Rough figures, taken from calculations and perturbed at random.

Approximate HSE06+SOC predicts the valence band offset E_v(In₀.₃₁₂₅Ga₀.₆₈₇₅As) − E_v(InAs₀.₆₈₇₅P₀.₃₁₂₅) for the In₀.₃₁₂₅Ga₀.₆₈₇₅As/InAs₀.₆₈₇₅P₀.₃₁₂₅ interface, strained to GaAs₀.₄₃₇₅Sb₀.₅₆₂₅ (110) to be -0.2 eV.
The approximate HSE06+SOC value of the valence band offset E_v(GaAs) − E_v(Al₀.₆₂₅Ga₀.₃₇₅As) for the GaAs/Al₀.₆₂₅Ga₀.₃₇₅As interface, strained to GaAs (001) is about 0.3 eV.
When Zn0.125Mg0.875S0.6875Se0.3125/ZnS0.6875Se0.0625Te0.25 on ZnSe(001) is treated with approximate HSE06+SOC, the valence band offset E_v(Zn₀.₁₂₅Mg₀.₈₇₅S₀.₆₈₇₅Se₀.₃₁₂₅) − E_v(ZnS₀.₆₈₇₅Se₀.₀₆₂₅Te₀.₂₅) is about -1.28 eV.
The approximate dielectric-dependent hybrid+SOC prediction for the valence band offset E_v(β-AlIn₀.₂₅Ga₀.₇₅O₃) − E_v(β-Al₀.₅Ga₁.₅O₃) of the β-AlIn₀.₂₅Ga₀.₇₅O₃/β-Al₀.₅Ga₁.₅O₃ interface, strained to β-Ga₂O₃ (010) (remark: this method failed a lab check: barrier for holes) is -0.40 eV.
According to approximate HSE06+SOC, the valence band offset E_v(In₀.₃₇₅Al₀.₆₂₅As₀.₆₈₇₅P₀.₃₁₂₅) − E_v(In₀.₀₆₂₅Al₀.₁₂₅Ga₀.₈₁₂₅As) for the In₀.₃₇₅Al₀.₆₂₅As₀.₆₈₇₅P₀.₃₁₂₅/In₀.₀₆₂₅Al₀.₁₂₅Ga₀.₈₁₂₅As interface, strained to GaAs (001) equals -0.5 eV.
If you need the valence band offset E_v(Al₀.₅₆₂₅Ga₀.₄₃₇₅P) − E_v(AlAs₀.₁₂₅P₀.₈₇₅) for the Al₀.₅₆₂₅Ga₀.₄₃₇₅P/AlAs₀.₁₂₅P₀.₈₇₅ interface, strained to AlAs₀.₁₂₅P₀.₈₇₅ (001), approximate HSE06+SOC gives about 0.22 eV.
In the approximate HSE06+SOC description of the Cd₀.₃₇₅Mg₀.₆₂₅Se/Zn₀.₃₁₂₅Mg₀.₆₈₇₅Se interface, strained to InP (001), the valence band offset E_v(Cd₀.₃₇₅Mg₀.₆₂₅Se) − E_v(Zn₀.₃₁₂₅Mg₀.₆₈₇₅Se) is 0.18 eV.
